BeIn2Se4 (space group Cmcm, no. 63) by ML-r2SCAN+rVV10 -> electron density of states mass 0.161 m_e
Bi2Se2O (space group R3m, no. 160) by ML-r2SCAN+rVV10 -> electron density of states mass 0.38 m_e
CoThCl6 (space group P-31c, no. 163) by ML-r2SCAN+U -> electron density of states mass 26.1 m_e
CdMnWO6 (space group P-31c, no. 163) by ML-r2SCAN+U -> electron density of states mass 5.1 m_e
K4La3InO8 (space group P65, no. 170) by ML-r²SCAN -> electron density of states mass 0.53 m_e
K5IrO5 (space group C2/m, no. 12) by ML-r²SCAN -> electron density of states mass 13.7 m_e
TiSnO3 (space group P4mm) by ML-r²SCAN -> electron density of states mass 2.8 m_e
Rb2AgCrCl6 (space group P-3m1, no. 164) by ML-r2SCAN+U+rVV10 -> electron density of states mass 4.1 m_e
C14H15BrN2O (space group P-1, no. 2) by ML-r2SCAN+rVV10 -> electron density of states mass 6.3 m_e
KLaHfO4 (space group I4mm, no. 107) by ML-r²SCAN -> electron density of states mass 1.38 m_e
CuBa (space group P6, no. 168) by ML-r²SCAN -> electron density of states mass 1.23 m_e
K2AgTe4PdO16 (space group Pmmm, no. 47) by ML-r²SCAN -> electron density of states mass 3.2 m_e
K2LiCoH6 (space group R-3m, no. 166) by ML-r2SCAN+rVV10 -> electron density of states mass 2.19 m_e
C2H3AuO5 (space group I-42d) by ML-r2SCAN+rVV10 -> electron density of states mass 6.9 m_e
ThZr3O8 (space group P-42m, no. 111) by ML-r²SCAN -> electron density of states mass 1.51 m_e
HfBi4RhPb2O9 (space group P1, no. 1) by ML-r²SCAN -> electron density of states mass 1.01 m_e
Sr2YSbS6 (space group C2/m, no. 12) by ML-r²SCAN -> electron density of states mass 0.75 m_e
Ag2MnZrF8 (space group I-4) by ML-r²SCAN -> electron density of states mass 0.54 m_e
Ga2Mo3S12 (space group Pbcn, no. 60) by ML-r²SCAN -> electron density of states mass 4.0 m_e
K2C2O4 (space group I212121) by ML-r²SCAN -> electron density of states mass 5.1 m_e
CuSiO3 (space group C2/c, no. 15) by ML-r²SCAN -> electron density of states mass 16.5 m_e
PdCe3O10 (space group P-1) by ML-r²SCAN -> electron density of states mass 18.4 m_e
Li6PdF8 (space group Fm-3m, no. 225) by ML-r²SCAN -> electron density of states mass 10.8 m_e
C16H13FO2S (space group P-1, no. 2) by ML-r2SCAN+rVV10 -> electron density of states mass 6.9 m_e